Calculated results with some random noise added

{"compound": "polar orthorhombic HfO2", "system": "C on O's site next to F on O's site", "method": "approximate HSE06", "energy gain upon C_O(-2) + F_O(-1) → C_O–F_O(-3) [eV]": 0.26}
{"compound": "β-Ga2O3", "space_group": "C2/m", "system": "nearest-neighbour pair of Hf on the Ga sublattice and the Mg-on-Ga substitution", "method": "approximate HSE06", "association energy for Hf_Ga(+1) + Mg_Ga(-1) → Hf_Ga–Mg_Ga(0) [eV]": 0.8}